Task: estimate the ML-r2SCAN+rVV10 result for Ba2 Ir1 Sr1 (Cmcm).
Answer: cohesive energy 3.64 eV/atom

Task: estimate the ML-r2SCAN meta-GGA result for As1 N1 O8 Sr3 (R3).
Answer: cohesive energy 4.90 eV/atom

Task: estimate the ML-r2SCAN+rVV10 result for Cl2 F11 N3 O1 Si17 (P-1).
Answer: cohesive energy 4.94 eV/atom

Q: What does ML-r2SCAN meta-GGA give for Al3 Lu1 O6 (Pca21)?
A: The cohesive energy is 6.62 eV/atom.

Task: estimate the ML-r2SCAN meta-GGA result for Sr3Hf3Ag4Pd2 (C2/m).
Answer: cohesive energy 3.93 eV/atom

Q: What does ML-r2SCAN meta-GGA give for Mg1 Pd1 Sr1 (P21/c)?
A: The cohesive energy is 3.03 eV/atom.

Task: estimate the ML-r2SCAN meta-GGA result for Ga4 Pd3 Pt1 Sc2 (P-4m2).
Answer: cohesive energy 4.51 eV/atom

Task: estimate the ML-r2SCAN meta-GGA result for Au1 La5 S4 (P-1).
Answer: cohesive energy 5.60 eV/atom

Task: estimate the ML-r2SCAN meta-GGA result for Ge4 Ir8 N1 O3 (R-3m).
Answer: cohesive energy 5.61 eV/atom

Task: estimate the ML-r2SCAN meta-GGA result for Ba2 F3 Mg1 N1 (P4/mmm).
Answer: cohesive energy 4.83 eV/atom

Task: estimate the ML-r2SCAN meta-GGA result for CaSb2O4 (P21/m).
Answer: cohesive energy 4.63 eV/atom

Q: What does ML-r2SCAN+rVV10 give for O6 Ru1 Sr1 W2 (P63/m)?
A: The cohesive energy is 6.42 eV/atom.

Task: estimate the ML-r2SCAN meta-GGA result for ZrTaC2CuS (P4/nmm).
Answer: cohesive energy 6.70 eV/atom

Q: What does ML-r2SCAN meta-GGA give for Os4 Sb12 Tl1 (Im-3)?
A: The cohesive energy is 3.85 eV/atom.

Task: estimate the ML-r2SCAN meta-GGA result for Co1 Ni3 Zr4 (Pmm2).
Answer: cohesive energy 5.58 eV/atom

Task: estimate the ML-r2SCAN meta-GGA result for Ga2 Mg2 Sr3 (C2/m).
Answer: cohesive energy 2.31 eV/atom